ML-r²SCAN+rVV10 gives AgV2F12 [P-1, triclinic] a volume of 12.7 Å³/atom.
ML-r²SCAN+rVV10 predicts that Ca3YS4 [Cmmm, orthorhombic] has a lowest plasmon of 1.8 eV.
ML-r2SCAN meta-GGA predicts that AuTi4S8 [F-43m] has a permittivity at 633 nm (ε2) of 9.7.
ML-r2SCAN meta-GGA gives Ba3YSi6Ag2Au2 [R32] a resistivity times mean free path of 37.7 ×10⁻¹⁶ Ω m².
ML-r²SCAN+rVV10 predicts that La6As3P2Se [Cm, monoclinic] has an elastic constant (C11) of 139 GPa.
ML-r²SCAN+rVV10 gives YTaSe4 [I4_1/amd, tetragonal] a distance to the next valence band of 0.033 eV.
ML-r²SCAN+rVV10 gives Tl2CeScSe4 [P2/m, monoclinic] a hole density of states mass of 15.9 m_e.
ML-r2SCAN meta-GGA predicts that Mg4PtPd3 [P4/mmm] has a width of hyperbolic range of 0.000 eV.
ML-r²SCAN+rVV10 gives Cu3AlGeS5 [Cc, monoclinic] a predicted least direct gap with spin-orbit coupling of 0.73 eV.
ML-r2SCAN meta-GGA gives SrCa2Sc6O12 [P-6, hexagonal] a largest harvesting figure of 0.84 GPa.
ML-r2SCAN meta-GGA gives MgPd6Sb2 [C2/m, monoclinic] an interband ε2 (1 eV) of 27.5.
ML-r2SCAN meta-GGA gives Fe3Sr3Pt2 [Pmmm, orthorhombic] a hydrostatic bulk modulus of 54 GPa.
ML-r²SCAN+U predicts that Ba2MnZrO6 [Fm-3m, cubic] has a Poisson ratio of 0.231.
ML-r2SCAN meta-GGA predicts that Cu2SrHf3O9 [Cmm2] has a magnetic moment of 0.000 μB/atom.
ML-r2SCAN meta-GGA gives Y28Zn2Cd7SiAs10 [Cmmm, orthorhombic] a sunlight absorbed by an opaque piece of 52.2 %.
ML-r²SCAN+rVV10 gives KBe4AlAsSb3 [Imm2, orthorhombic] a cohesive energy of 3.36 eV/atom.